Rough figures, taken from calculations and perturbed at random.

The entry for the arsenic-carbon pair (AsN–CGa) in α-gallium nitride (remark: As_N–C_Ga(+1) can rearrange into a lower defect; As_N–C_Ga can rearrange into a lower defect) records the approximate HSE06 metastable (2+/+) CTL below the CBM as 3.4 eV.
What does approximate HSE06 give for the metastable (−/2−) CTL below the CBM of the gallium-lanthanum pair (GaHf–LaZr) in HZO (Pc, ordered arrangement of the alloy atoms)? 4.4 eV.
Estimated metastable (0/−) CTL below the CBM for the nitrogen-yttrium pair (NO–YHf) in ferroelectric orthorhombic hafnium oxide (approximate HSE06): 3.71 eV.
Within approximate HSE06, the metastable (+/0) CTL below the CBM for the gallium-nitrogen pair (GaHf–NO) in HZO (Pc, ordered arrangement of the alloy atoms) comes to 3.38 eV.
The predicted metastable (0/−) CTL below the CBM for a vacancy of O next to interstitial H in Si2N2O (Cmc21) (remark: the atom fills the vacancy), using approximate HSE06, is about 3.22 eV.
We consider a missing gallium atom (VGa) in IGZO (P2/m, ordered arrangement of the alloy atoms) (remark: v_Ga can rearrange into a lower defect), for which the approximate HSE06 metastable (−/2−) CTL below the CBM is 1.9 eV.
With approximate HSE06, the metastable (−/2−) CTL below the CBM for the boron-fluorine pair (B_Si–F_i) in zinc-blende SiGe (F-43m, ordered arrangement of the alloy atoms) (remark: B_Si–F_i can rearrange into a lower defect) is 0.27 eV.
Going by approximate HSE06, the metastable (+/0) CTL below the CBM for the aluminum-nitrogen pair (AlSn–NO) in rutile tin dioxide (remark: the host may rearrange around Al_Sn–N_O(0)) should be 1.2 eV.
The approximate HSE06 functional places the metastable (0/−) CTL below the CBM for Sr vacancy in tetragonal SrTiO3 (I4/mcm) (remark: sensitive to the host's soft mode; the perfect host can distort, which the reference lacks; the host may rearrange around v_Sr(0)) at 2.51 eV.
The predicted metastable (3+/2+) CTL below the CBM for the hafnium-vacancy pair (HfIn–VO) in IGZO (P2/m, ordered arrangement of the alloy atoms), using approximate HSE06, is 0.49 eV.
Approximate HSE06 | N on O's site next to a vacancy of O in α-SnO (P4/nmm) | metastable (+/0) CTL below the CBM | about -0.44 eV
